- Sr4In4GeO12 [Pnma]: ML-r2SCAN meta-GGA (remark: without LO-TO splitting) top zone-centre optical mode 746 cm-1
- Sr2YAg5S6 [C2/m]: ML-r2SCAN meta-GGA (remark: without LO-TO splitting) top zone-centre optical mode 327 cm-1
- UAlNiPdSe5 [Pm]: ML-r2SCAN meta-GGA (remark: without LO-TO splitting) top zone-centre optical mode 378 cm-1
- Tm3AlO6 [R-3]: ML-r2SCAN meta-GGA (remark: without LO-TO splitting) top zone-centre optical mode 680 cm-1
- BaIn2(TeO3)4 [P-1]: ML-r2SCANh (remark: without LO-TO splitting) top zone-centre optical mode 797 cm-1
- Ga9Al7O24 [P1]: ML-r2SCAN+rVV10 (remark: without LO-TO splitting) top zone-centre optical mode 823 cm-1
- HoOI [P4/nmm]: ML-r2SCAN meta-GGA (remark: without LO-TO splitting) top zone-centre optical mode 535 cm-1
- NaErS2 [R-3m]: ML-r2SCAN meta-GGA (remark: without LO-TO splitting) top zone-centre optical mode 281 cm-1
- lead orthosilicate (Pb2SiO4) [P21/c]: ML-B3LYP (remark: without LO-TO splitting) top zone-centre optical mode 952 cm-1
- Hf4CoSb [P4/mcc]: ML-r2SCAN meta-GGA (remark: without LO-TO splitting) top zone-centre optical mode 239 cm-1
- KCaCrF6 [P-31c]: ML-r2SCAN+U (remark: without LO-TO splitting) top zone-centre optical mode 568 cm-1
- Y14InSiGe7S8 [R-3m]: ML-r2SCAN meta-GGA (remark: without LO-TO splitting) top zone-centre optical mode 301 cm-1
- SSnMoO6 [P42nm]: ML-r2SCAN+U (remark: without LO-TO splitting) top zone-centre optical mode 960 cm-1
- Heusler Cu2LaIn: ML-r2SCAN meta-GGA (remark: without LO-TO splitting) top zone-centre optical mode 142 cm-1
- Eu4OBr6 [P63mc]: ML-r2SCAN+rVV10 (remark: without LO-TO splitting) top zone-centre optical mode 356 cm-1
- Ca7P8Pb6Se2O39 [P21]: ML-r2SCAN meta-GGA (remark: without LO-TO splitting) top zone-centre optical mode 1138 cm-1